I4/mmm Sr2TiO4 (001) with a C2/m TaTe2 (20-1) overlayer by ML-r2SCAN+rVV10 with HSE06 band edges (remark: this method failed a lab check) → electron barrier 2.8 eV
P-3m1 SrMg2As2 (10-11) with a Fm-3m Th (100) overlayer by ML-r2SCAN+rVV10 with HSE06 band edges (remark: this method failed a lab check) → electron barrier 0.3 eV
Fm-3m SrO (100) with a P-6m2 WC (10-11) overlayer by ML-r2SCAN+rVV10 with HSE06 band edges (remark: this method failed a lab check) → electron barrier 0.9 eV
Pnma CaSnO3 (010) with a Pm-3m YB6 (110) overlayer by ML-r2SCAN+rVV10 with HSE06 band edges (remark: this method failed a lab check) → electron barrier 0.6 eV
Fm-3m MgO (100) with a P42/mnm MoO2 (100) overlayer by ML-r2SCAN+rVV10 with HSE06 band edges (remark: this method failed a lab check) → electron barrier 5.2 eV
I4/mmm VNi3(001) on Cmcm BaCu4S3(011) by ML-r2SCAN+rVV10 with HSE06 band edges (remark: this method failed a lab check) → electron barrier 0.1 eV
C2/m GaTe (20-1) with a P-6m2 WN (10-10) overlayer by ML-r2SCAN+rVV10 with HSE06 band edges (remark: this method failed a lab check) → electron barrier 1.4 eV
P63/mmc BN (0001) with a Cmcm TiSi2 (010) overlayer by ML-r2SCAN+rVV10 with HSE06 band edges (remark: this method failed a lab check) → electron barrier 1.7 eV
Pm-3m BaSnO3 (100) with a P-6m2 WN (0001) overlayer, lattice match 2 by ML-r2SCAN+rVV10 with HSE06 band edges (remark: this method failed a lab check) → electron barrier -0.6 eV
Fm-3m GeTe (100) with a Fm-3m TaC (100) overlayer by ML-r2SCAN+rVV10 with HSE06 band edges (remark: this method failed a lab check) → electron barrier 0.2 eV
I4/mmm Ba2SnO4 (001) with a Fm-3m NiSi2 (110) overlayer by ML-r2SCAN+rVV10 with HSE06 band edges (remark: this method failed a lab check) → electron barrier 1.6 eV
I4/mcm Ta5Si3(101) on P4/ncc Sr3SiO5(101) by ML-r2SCAN+rVV10 with HSE06 band edges (remark: this method failed a lab check) → electron barrier 1.9 eV